Estimates, from a fitted model

Columns: ML-estimated band gap E_g [eV]; ML-estimated electronic dielectric constant; ML-estimated Debye temperature [K]
CsScSe2 = 2.38 5.7 226
La3CuGeSe6.58S0.42 = 1.96 7.1 236
WFe3LaSe2O7 = 1.32 5.6 311
HfCaKO3F = 6.06 3.1 410
BaGa2SnTe6 = 0.87 9 164
K0.99Li0.01LaS2 = 3.77 4.4 268
Sc2Ti3Te4Se2 = 0.15 13 247
NaAsI4 = 2.14 5.9 120
AlN0.89P0.11 = 4.85 4.6 861
Ba0.77Sr0.23Ag2S2 = 2.13 6.1 208
Rh0.04Au2O2.96 = 1.64 7.7 258
MgTeIrO6 = 1.17 6.3 447
Cs2SeI6 = 1.30 6.3 103
Cs0.9Ag2.1Sb = 1.02 9 126
In1.85Ho0.15O3 = 3.69 4.1 418
Ce3IO8Ti2 = 2.18 4.9 364
NiRbI3 = 1.48 4.2 121
AsS3Zn (C2/m) = 2.41 7.1 244
CoZrO0.25S2.75 = 0.94 10 321
Cu3InTiS4 = 1.69 7.3 285
MnN2C2O2 = 4.59 3.0 344
Ca0.9Cu0.1O = 3.25 3.6 593
BaMn1.7Mg0.3Sb2 = 0.44 12 215
K0.5Na2.5Sb = 1.04 7.1 249
AgHg0.12Zn1.88ScSe4 = 1.77 6.4 207
NbHfS3 (#62) = 0.42 13 314
Li0.08Ag1.92S (#14) = 1.23 7.9 160
Tl2SeCl6 = 2.52 4.6 147
Cd0.44Hg0.56Te = 0.37 10 143
CsTi0.59W1.41O6 = 3.33 4.2 312
Hf4YSrN7 = 2.17 7.3 461
CuRb2Se2 (#72) = 1.78 4.4 164